These calculated values have been blurred a little, so none is exact

{"compound": "monoclinic HfO2", "space_group": "P21/c", "system": "In on Hf's site next to Nb on Hf's site", "method": "approximate DFT-HSE06", "transition level ε(-/2-) measured down from the CBM [eV]": 1.04}